Estimated by a model fitted to DFT

When CsCl-type ErMg(100)/orthorhombic zirconium pentatelluride (010) is calculated with ML-r2SCAN+rVV10, the ideal work of separation is 2.3 J/m². When Fm-3m Ag(100) on P6/mmm YbSi2(11-20) is calculated with ML-r2SCAN+rVV10, the ideal work of separation is 1.6 J/m². We ran ML-r2SCAN+rVV10 on NiAs-type rhodium monotelluride (10-11)/tetragonal Hf3Te2(001) and found that its ideal work of separation is 0.7 J/m². We ran ML-r2SCAN+rVV10 on hexagonal niobium gallium carbide (0001)/cubic thorium mononitride (100) and found that its ideal work of separation is 2.8 J/m².